Machine-learning estimates, not calculations

[ML-predicted r2SCAN+rVV10] film of Ge(100) on AgLaOS(102): separation work = 1.27 J m-2
[ML-predicted r2SCAN+rVV10] P63/mmc Ta2AlC(0001) on Fm-3m Pd(110): separation work = 5.46 J m-2
[ML-predicted r2SCAN+rVV10] film of DyH₂(111) on ScGe(111): separation work = 1.5 J m-2
[ML-predicted r2SCAN+rVV10] P-43m Cu3VS4(110) on Fm-3m CdF2(110): separation work = 0.81 J m-2
[ML-predicted r2SCAN+rVV10] film of YRh₂(100) on Cr(111): separation work = 3.94 J m-2
[ML-predicted r2SCAN+rVV10] film of hexagonal Co(0001) on Li₃Sb(100) (remark: this method failed a lab check: work of separation): separation work = 1.47 J m-2
[ML-predicted r2SCAN+rVV10] film of LaSe(100) on PdGe(101): separation work = 1.77 J m-2
[ML-predicted r2SCAN+rVV10] film of TiRe(100) on HfRu(100): separation work = 7.69 J m-2
[ML-predicted r2SCAN+rVV10] film of BaMoO₃(100) on RuO₂(110): separation work = 2.17 J m-2
[ML-predicted r2SCAN+rVV10] film of CaSO₄(001) on ZrGeO₄(112): separation work = 0.92 J m-2
[ML-predicted r2SCAN+rVV10] Fm-3m Ag(100) on R-3m Sr2NI(10-14) (remark: this method failed a lab check: work of separation): separation work = 0.82 J m-2
[ML-predicted r2SCAN+rVV10] Pnma Ni2Ge(100) on P4/nmm WO3(001) (remark: this method failed a lab check: work of separation): separation work = 0.85 J m-2
[ML-predicted r2SCAN+rVV10] film of Co₂B(101) on SiS₂(010) (remark: this method failed a lab check: work of separation): separation work = 0.97 J m-2
[ML-predicted r2SCAN+rVV10] film of NaCl(100) on SrZnF₄(001): separation work = 0.66 J m-2
[ML-predicted r2SCAN+rVV10] film of Si(111) on Na₂O(111): separation work = 1.11 J m-2
[ML-predicted r2SCAN+rVV10] film of ZrTe(101̄1) on tetragonal MoO₂(100): separation work = 2.51 J m-2